## AlAs0.8125P0.1875/Hg0.5625Cd0.4375S0.75Te0.25 on GaSb(001)
ML-HSE06 + SOC results
remark: this method failed a lab check
electron barrier from the first layer into the second: -0.89 eV

## Cd<sub>0.375</sub>Hg<sub>0.625</sub>Te/CdTe<sub>0.8125</sub>S<sub>0.1875</sub> heterojunction (substrate: CdTe(001))
ML-HSE06 + SOC results
remark: this method failed a lab check
electron barrier from the first layer into the second: 0.56 eV

## In0.3125Al0.5Ga0.1875As0.1875P0.8125/Al0.75Ga0.25As on GaAs0.8125Sb0.1875(001)
ML-HSE06 + SOC results
remark: this method failed a lab check
electron barrier from the first layer into the second: 0.13 eV

## In0.4375Al0.5625As/In0.0625Al0.9375As on ZnSe(001)
ML-HSE06 + SOC results
remark: this method failed a lab check
electron barrier from the first layer into the second: -0.06 eV

## In0.6875Al0.3125As0.5625Sb0.4375/In0.8125Al0.125Ga0.0625As on InP(001)
ML-HSE06 + SOC results
remark: this method failed a lab check
electron barrier from the first layer into the second: -0.50 eV

## In<sub>0.375</sub>Al<sub>0.625</sub>P<sub>0.9375</sub>Sb<sub>0.0625</sub>/AlAs heterojunction (substrate: GaAs(001))
ML-HSE06 + SOC results
remark: this method failed a lab check
electron barrier from the first layer into the second: 0.05 eV

## In<sub>0.25</sub>Ga<sub>0.75</sub>As<sub>0.3125</sub>Sb<sub>0.6875</sub>/In<sub>0.3125</sub>Ga<sub>0.6875</sub>As<sub>0.1875</sub>Sb<sub>0.8125</sub> heterojunction (substrate: GaSb(001))
ML-HSE06 + SOC results
remark: this method failed a lab check
electron barrier from the first layer into the second: 0.09 eV

## In<sub>0.25</sub>Ga<sub>0.75</sub>As<sub>0.8125</sub>P<sub>0.1875</sub>/GaAs heterojunction (substrate: In<sub>0.0625</sub>Al<sub>0.8125</sub>Ga<sub>0.125</sub>As<sub>0.9375</sub>Sb<sub>0.0625</sub>(001))
ML-HSE06 + SOC results
remark: this method failed a lab check
electron barrier from the first layer into the second: 0.11 eV

## In<sub>0.125</sub>Ga<sub>0.875</sub>As<sub>0.25</sub>Sb<sub>0.75</sub>/Al<sub>0.875</sub>In<sub>0.125</sub>Sb heterojunction (substrate: Al<sub>0.125</sub>Ga<sub>0.875</sub>Sb(001))
ML-HSE06 + SOC results
remark: this method failed a lab check
electron barrier from the first layer into the second: 0.79 eV

## Ge0.875Sn0.125/Hg0.1875Zn0.8125S0.6875Se0.125Te0.1875 on Ge(110)
ML-HSE06 + SOC results
remark: this method failed a lab check
electron barrier from the first layer into the second: 0.01 eV

## CdTe<sub>0.25</sub>S<sub>0.75</sub>/In<sub>0.5</sub>Al<sub>0.1875</sub>Ga<sub>0.3125</sub>As heterojunction (substrate: InP(001))
ML-HSE06 + SOC results
remark: this method failed a lab check
electron barrier from the first layer into the second: 0.11 eV

## In0.5Al0.25Ga0.25As/GaSb on InP(110)
ML-HSE06 + SOC results
remark: this method failed a lab check
electron barrier from the first layer into the second: 0.50 eV

## Ga<sub>0.4375</sub>Al<sub>0.5625</sub>N/In<sub>0.0625</sub>Al<sub>0.3125</sub>Ga<sub>0.625</sub>N heterojunction (substrate: AlN(0001))
ML-HSE06 + SOC results
remark: this method failed a lab check
electron barrier from the first layer into the second: -0.57 eV

## GaAs/Al<sub>0.5</sub>Ga<sub>0.5</sub>As<sub>0.6875</sub>Sb<sub>0.3125</sub> heterojunction (substrate: InP(001))
ML-HSE06 + SOC results
remark: this method failed a lab check
electron barrier from the first layer into the second: 0.60 eV

## Mg<sub>0.8125</sub>Zn<sub>0.1875</sub>S/GaSb heterojunction (substrate: In<sub>0.5625</sub>Al<sub>0.4375</sub>P(001))
ML-HSE06 + SOC results
remark: this method failed a lab check
electron barrier from the first layer into the second: -0.26 eV

## Ge<sub>0.4375</sub>Si<sub>0.5625</sub>/Ge<sub>0.5</sub>Si<sub>0.5</sub> heterojunction (substrate: Si(001))
ML-HSE06 + SOC results
remark: this method failed a lab check
electron barrier from the first layer into the second: 0.03 eV

## Ga<sub>0.6875</sub>In<sub>0.3125</sub>P/InP<sub>0.75</sub>As<sub>0.25</sub> heterojunction (substrate: GaAs(001))
ML-HSE06 + SOC results
remark: this method failed a lab check
electron barrier from the first layer into the second: -0.51 eV

## Ge<sub>0.3125</sub>Si<sub>0.6875</sub>/Sn<sub>0.09375</sub>Si<sub>0.90625</sub> heterojunction (substrate: Ge(001))
ML-HSE06 + SOC results
remark: this method failed a lab check
electron barrier from the first layer into the second: -0.05 eV

## In<sub>0.375</sub>Al<sub>0.125</sub>Ga<sub>0.5</sub>As<sub>0.9375</sub>Sb<sub>0.0625</sub>/Al<sub>0.6875</sub>In<sub>0.3125</sub>As heterojunction (substrate: GaAs(001))
ML-HSE06 + SOC results
remark: this method failed a lab check
electron barrier from the first layer into the second: 0.41 eV

## Ga<sub>0.125</sub>In<sub>0.875</sub>As/AlSb<sub>0.625</sub>As<sub>0.375</sub> heterojunction (substrate: AlAs<sub>0.375</sub>Sb<sub>0.625</sub>(110))
ML-HSE06 + SOC results
remark: this method failed a lab check
electron barrier from the first layer into the second: 1.12 eV

## In0.5Ga0.5As/Zn0.5625Mg0.4375Se on InP(001)
ML-HSE06 + SOC results
remark: this method failed a lab check
electron barrier from the first layer into the second: 0.76 eV

## In<sub>0.25</sub>Al<sub>0.625</sub>Ga<sub>0.125</sub>As/Ga<sub>0.5</sub>In<sub>0.5</sub>As heterojunction (substrate: GaAs(001))
ML-HSE06 + SOC results
remark: this method failed a lab check
electron barrier from the first layer into the second: -0.64 eV

## Cd<sub>0.5625</sub>Zn<sub>0.4375</sub>Se/In<sub>0.25</sub>Ga<sub>0.75</sub>As<sub>0.75</sub>Sb<sub>0.25</sub> heterojunction (substrate: InP(001))
ML-HSE06 + SOC results
remark: this method failed a lab check
electron barrier from the first layer into the second: -0.04 eV

## Al<sub>0.375</sub>In<sub>0.625</sub>As/Zn<sub>0.9375</sub>Hg<sub>0.0625</sub>Te heterojunction (substrate: InAs(110))
ML-HSE06 + SOC results
remark: this method failed a lab check
electron barrier from the first layer into the second: 1.11 eV